Machine-learning estimates, not calculations

* monoclinic HfO2 (space group P21/c), As on Hf's site next to interstitial N: ML-estimated HSE06 hybrid DFT binding energy (positive if they attract) (between neutral defects) 2.29 eV